A fitted model's guesses (not first-principles results).

[ML-r2SCAN+rVV10] In2HfSe5 (C2/m), temperature: 300: mean lattice thermal conductivity with one isotope of each element at 300 K by the Boltzmann equation in r2SCAN = 1.32 W/(m K)